Surrogate-model predictions

Compound  Method  Remark  Work of separation [J/m²]
TlF(001)/Cu2ZnSiTe4(103) interface  estimated r2SCAN+rVV10  -  0.34
ZrTe(11-20)/Fe(110) interface  estimated r2SCAN+rVV10  -  2.53
YCu5(10-10)/AcCl3(10-10) interface  estimated r2SCAN+rVV10  this method failed a lab check: work of separation  0.61
YGe3(010)/SrPd5(10-10) interface  estimated r2SCAN+rVV10  -  3.62
P63/m Nb3S4(10-10) on Pbam Pb3O4(100)  estimated r2SCAN+rVV10  this method failed a lab check: work of separation  2.71
rhombohedral CuAlO2(01-12)/cubic C(110) interface  estimated r2SCAN+rVV10  -  1.63
NbAs(101)/WN(10-10) interface  estimated r2SCAN+rVV10  -  1.78
GaSb(110)/Cs2GeF6(111) interface  estimated r2SCAN+rVV10  -  0.16
LaCd(111)/MgF2(101) interface  estimated r2SCAN+rVV10  this method failed a lab check: work of separation  0.85
LaSn3(110)/TiSi(001) interface  estimated r2SCAN+rVV10  -  2.01
MoB2(10-14)/AlB2(0001) interface  estimated r2SCAN+rVV10  -  3.15
LaMg3(111)/Al(100) interface  estimated r2SCAN+rVV10  -  2.03
P4/mmm TiAlN2(001) [rock salt (100)] on C2/m TiO(20-1)  estimated r2SCAN+rVV10  -  3.92
I4/mmm VNi3(101) on Fm-3m Fe3Al(110)  estimated r2SCAN+rVV10  -  4.76
NbB(001)/ThIr5(11-21) interface  estimated r2SCAN+rVV10  -  5.31
Pt2Si(101)/Nb2C(100) interface  estimated r2SCAN+rVV10  -  3.6
Mo5Si3(100)/Mo2N(001) interface  estimated r2SCAN+rVV10  -  3.85
Pt(110)/K2SO4(100) interface  estimated r2SCAN+rVV10  this method failed a lab check: work of separation  0.34
P4/mmm FeNi(001) on R-3m MoB2(10-11)  estimated r2SCAN+rVV10  -  5.3
ErMg(110)/SrAl4O7(001) interface  estimated r2SCAN+rVV10  this method failed a lab check: work of separation  2.03
P6/mmm HfB2(11-20) on Pnma GeS(001)  estimated r2SCAN+rVV10  this method failed a lab check: work of separation  1.61
TiN(001) on TaN-ended Ta2N(10−11) (ε-Fe2N structure)  estimated r2SCAN+rVV10  this method has passed no lab check, and failed one on pairs that react  1.82
ZrSi(111)/HfB2(10-11) interface  estimated r2SCAN+rVV10  -  3.35
Co2MnSn(100)/CdSnAs2(100) interface  estimated r2SCAN+rVV10  this method failed a lab check: work of separation  2.65
R-3m Ba3As2O8(0001) on P42/mnm SnO2(101)  estimated r2SCAN+rVV10  -  0.61
NbO(100)/Zr9S2(001) interface  estimated r2SCAN+rVV10  -  4.15
I4/m Ti5Se4(110) on R-3m RbTmO2(10-11)  estimated r2SCAN+rVV10  this method failed a lab check: work of separation  1.05
C2/c Cu6Sn5(001) on Pm-3m Pd3Sn(100)  estimated r2SCAN+rVV10  -  3.06
P6/mmm MgB2(10-11) on Pm-3m TiRu(100)  estimated r2SCAN+rVV10  -  4.11
Ra(100)/FePt(100) interface  estimated r2SCAN+rVV10  -  2.57
PtS2(0001)/hexagonal GaN(0001)B interface  estimated r2SCAN+rVV10  -  0.75
CuGaS2(110)/Ba2TiO4(10-1) interface  estimated r2SCAN+rVV10  -  1.19